According to ML-r2SCAN+rVV10 with HSE06 band edges, CuZn(110) on PbF2(110) (fluorite structure) has an electron barrier of 2.33 eV.

According to ML-r2SCAN+rVV10 with HSE06 band edges, the interface between Ir (001) and ZnAl<sub>2</sub>O<sub>4</sub> (001) has an electron barrier of 3.04 eV.

At the ML-r2SCAN+rVV10 with HSE06 band edges level, the interface between Ba (110) and AlF<sub>3</sub> (11−20) shows an electron barrier of 1.73 eV.

At the ML-r2SCAN+rVV10 with HSE06 band edges level, the interface between Ir (001) and KBr (001) shows an electron barrier of 2.58 eV.

At the ML-r2SCAN+rVV10 with HSE06 band edges level, the interface between Os (0001) and Li<sub>3</sub>PO<sub>4</sub> (110) shows an electron barrier of 4.76 eV.

According to ML-r2SCAN+rVV10 with HSE06 band edges, the interface between TiN (001) and Nb<sub>2</sub>O<sub>5</sub> (110) has an electron barrier of 0.55 eV.

At the ML-r2SCAN+rVV10 with HSE06 band edges level, CuPd(110) on Li3PO4(110) (lithiophosphate structure) shows an electron barrier of 4.96 eV.

According to ML-r2SCAN+rVV10 with HSE06 band edges, the interface between Ni (111) and SnO<sub>2</sub> (110) has an electron barrier of -0.07 eV.